Within ML-HSE06 hybrid DFT, a bromine atom occupying an oxygen lattice site (BrO) in HfO8W2 (C2/c) (remark: further charges may be stable) is found to have a (+1/0) charge transition level above the VBM of 3.57 eV.